Machine-learning estimates, not calculations

ML-predicted r2SCAN+rVV10 predicts that Pm-3m TbHg(111) on R-3m As(0001) has an ideal work of separation of 1.99 J m⁻².
ML-predicted r2SCAN+rVV10 predicts that a film of hexagonal Hf5Si3(0001) on hexagonal Ti(0001) has an ideal work of separation of 4.23 J m⁻².
ML-predicted r2SCAN+rVV10 predicts that a film of cubic PdCu3(111) on β-Ta2N(0001) has an ideal work of separation of 4.61 J m⁻².
ML-predicted r2SCAN+rVV10 gives a film of cubic YMg(100) on tetragonal Ta2Se(001) an ideal work of separation of 1.68 J m⁻².